Estimates for ideal, clean interfaces

At the ML-estimated r2SCAN+rVV10 level, cubic Li2S (110) with a cubic BaZrO3 (110) overlayer shows a work of separation of 1.23 J/m^2. At the ML-estimated r2SCAN+rVV10 level, rhombohedral Sr2NI (11-20) with a B2 NdCd (110) overlayer (remark: this method failed a lab check: work of separation) shows a work of separation of 1.08 J/m^2.